Task: estimate the ML-r²SCAN+rVV10 with HSE06 band edges result for rhombohedral MgB9N(10-11) covered by cubic TiN(100) (remark: this method failed a lab check).
Answer: electron barrier 1.20 eV

Q: What does ML-DFT (r2SCAN) give for Ba2 O5 W1 (Cmc21)?
A: The static dielectric constant is 16.4.

Q: What does ML-r²SCAN+U give for CoSn(BO3)2 (R-3) (remark: without LO-TO splitting)?
A: The highest zone-center phonon frequency is 1251 cm⁻¹.

Task: estimate the ML-DFT (r2SCAN) result for CsSnI3 (Pnma).
Answer: electronic permittivity by r2SCAN 5.41

Q: What does ML-r²SCAN+rVV10 give for Fm-3m K2PdCl6(110) on I-42d CaGeN2(001) (remark: this method failed a lab check)?
A: The work of separation is 1.07 J/m².

Q: What does ML-r²SCAN+D3 give for a-Sb0.18Te0.18Se0.64 (remark: a learned potential made the glass)?
A: The formation energy is -0.01 eV/atom.

Task: estimate the ML-r²SCAN+U result for a neutral cobalt vacancy in Al1 Co1 Ir1 O6 (P-31c) (Co-rich growth conditions).
Answer: formation energy 5.12 eV

Task: estimate the ML-DFT (r2SCAN) result for the (310) surface of Dy3Sb5O12 (I-43m) (remark: 4f levels left out).
Answer: ionization potential 5.16 eV

Task: estimate the ML-DFT (r2SCAN) result for a neutral titanium vacancy in Ca3 O7 Ti2 (Fmm2) (Ti-rich growth conditions).
Answer: formation energy 14.19 eV

Task: estimate the ML model of a dielectric-dependent hybrid + SOC result for β-AlGaO3/β-In0.25Ga1.75O3 on β-Al0.25In0.25Ga1.5O3(001) (remark: this method failed a lab check).
Answer: electron barrier from the first layer into the second -1.00 eV

Task: estimate the ML-r²SCAN with HSE06 band edges result for YRh2 on InGaP2(110) (remark: this method failed a lab check).
Answer: electron barrier 0.72 eV

Q: What does ML-DFT (r2SCAN) give for a-Si0.72Te0.28O2 (remark: a learned potential made the glass)?
A: The static dielectric constant is 6.55.